Neural-network predictions for known or invented materials

When the H(i) defect in rhombohedral Bi3ScSe6 (space group R-3m) (at the allowed chemical potentials that minimize its formation energy) is calculated with ML-r2SCAN+rVV10 with HSE06 band edges (remark: further charges may be stable), the midgap formation energy is 1.31 eV. We ran an ML model of the study of a defect (r2SCAN, against HSE06's band edges) on interstitial Li in NaBi2VO6 (space group Cc) (remark: further charges may be stable) and found that its defect formation energy at mid-gap under the most favorable growth conditions is 0.42 eV.